Calculated results with some random noise added

m-HfO2, N_O-Sn_Hf complex by approximate HSE06 → binding energy (positive if they attract) (N_O(-1) + Sn_Hf(0) → N_O–Sn_Hf(-1)) 0.13 eV
monoclinic ZrO2 (P21/c), Hf on the Zr site next to a Ti_Zr substitution by approximate HSE06 → binding energy of the complex formed via Hf_Zr(0) + Ti_Zr(-1) → Hf_Zr–Ti_Zr(-1) 0.03 eV
β-Ga2O3, one Si atom in place of a host Ga atom adjacent to N substituting for O by approximate HSE06 → reaction energy gain for N_O(0) + Si_Ga(+1) → N_O–Si_Ga(+1) -0.04 eV
silicon, Ge at a Si site beside a Ge_Si substitution by approximate HSE06 → fixed-charge binding energy for Ge_Si(0) + Ge_Si(0) → Ge_Si–Ge_Si(0) 0.17 eV
4H-SiC, As_Si-N_i pair by approximate HSE06 (remark: N_i can rearrange into a lower defect) → charge-neutral pair binding energy 1.54 eV